According to ML-r²SCAN+rVV10 with HSE06 band edges, the scandium monosulfide (100)/hexagonal indium monosulfide (0001) contact (remark: this method failed a lab check) has an electron barrier height of -0.06 eV.
According to ML-r²SCAN+rVV10 with HSE06 band edges, the scandium arsenide (100)/tin dioxide (100) contact (remark: this method failed a lab check) has an electron barrier height of -0.40 eV.
At the ML-r²SCAN+rVV10 with HSE06 band edges level, P6/mmm YSi2(10-11) on I4/mmm Ba2HfS4(001) (remark: this method failed a lab check) shows an electron barrier height of -0.45 eV.
According to ML-r²SCAN+rVV10 with HSE06 band edges, Cmcm BaPd(010) on Fddd BaAu2P4(001) (remark: this method failed a lab check) has an electron barrier height of 0.32 eV.